Predictions of a model fitted to DFT for materials that may not exist (not first-principles results):

At the ML-r2SCAN meta-GGA level, Sr4Nb4O11 [C2/m] (remark: without LO-TO splitting) shows a highest Γ-point phonon frequency of 731 1/cm.
According to ML-r2SCAN meta-GGA, SrGaTaO5 [P2_1/c] (remark: without LO-TO splitting) has a highest Γ-point phonon frequency of 898 1/cm.
According to ML-r2SCAN+rVV10, KZnAsSe3 [P2_1/m] (remark: without LO-TO splitting) has a highest Γ-point phonon frequency of 255 1/cm.
At the ML-r2SCAN meta-GGA level, GaZr3Cl15 [R-3c] (remark: without LO-TO splitting) shows a highest Γ-point phonon frequency of 387 1/cm.
At the ML-r2SCAN+rVV10 level, ordered Mg0.5Hg0.5SnAs2 [I-4] (remark: without LO-TO splitting) shows a highest Γ-point phonon frequency of 293 1/cm.
At the ML-r2SCAN+U level, BaZn2Si3O9 [R-3] (remark: without LO-TO splitting) shows a highest Γ-point phonon frequency of 1069 1/cm.
At the ML-r2SCAN meta-GGA level, Al3BP4 [P-43m] (remark: without LO-TO splitting) shows a highest Γ-point phonon frequency of 579 1/cm.
At the ML-r2SCAN+U level, CaSnF4 [P-1] (remark: without LO-TO splitting) shows a highest Γ-point phonon frequency of 447 1/cm.
According to ML-PBE0, Pr4Pb4Br8O7 [P-31m] (remark: without LO-TO splitting) has a highest Γ-point phonon frequency of 590 1/cm.
According to ML-r2SCAN meta-GGA, YLaSb [F-43m] (remark: without LO-TO splitting) has a highest Γ-point phonon frequency of 137 1/cm.
At the ML-r2SCAN meta-GGA level, TiBe2WN4 [Pmn21] (remark: without LO-TO splitting) shows a highest Γ-point phonon frequency of 858 1/cm.
At the ML-r2SCAN+U level, Sr2NpVO6 [P2_1/c] (remark: without LO-TO splitting) shows a highest Γ-point phonon frequency of 705 1/cm.
At the ML-r2SCAN meta-GGA level, NaCl [P6_3mc] (remark: without LO-TO splitting) shows a highest Γ-point phonon frequency of 221 1/cm.
According to ML-r2SCAN+rVV10, RbHo2Ag3Te5 [Cmcm] (remark: without LO-TO splitting) has a highest Γ-point phonon frequency of 155 1/cm.
According to ML-r2SCAN meta-GGA, HfAl [Pm-3m] (remark: without LO-TO splitting) has a highest Γ-point phonon frequency of 237 1/cm.
According to ML-r2SCAN meta-GGA, Cs2La3SmCo2S8 [Pmmm] (remark: without LO-TO splitting) has a highest Γ-point phonon frequency of 337 1/cm.
At the ML-r2SCAN meta-GGA level, Au2GeN4 [Amm2] (remark: without LO-TO splitting) shows a highest Γ-point phonon frequency of 1813 1/cm.
According to ML-r2SCAN meta-GGA, ZrFe4Al8 [I4/mmm] (remark: without LO-TO splitting) has a highest Γ-point phonon frequency of 413 1/cm.
At the ML-PBE0 level, AcGeNbO6 [P2/m] (remark: without LO-TO splitting) shows a highest Γ-point phonon frequency of 811 1/cm.
At the ML-r2SCAN+rVV10 level, Rb2HfZn3As4S12 [P1] (remark: without LO-TO splitting) shows a highest Γ-point phonon frequency of 414 1/cm.
At the ML-PBE0 level, CsTcO4 [P2_13] (remark: without LO-TO splitting) shows a highest Γ-point phonon frequency of 994 1/cm.
At the ML-r2SCAN meta-GGA level, PdSnCrO6 [P4_2nm] (remark: without LO-TO splitting) shows a highest Γ-point phonon frequency of 748 1/cm.
According to ML-r2SCAN meta-GGA, GaBP2 [I-42d] (remark: without LO-TO splitting) has a highest Γ-point phonon frequency of 688 1/cm.
According to ML-r2SCAN meta-GGA, Ca3Sn4Bi2O13 [P3_2] (remark: without LO-TO splitting) has a highest Γ-point phonon frequency of 685 1/cm.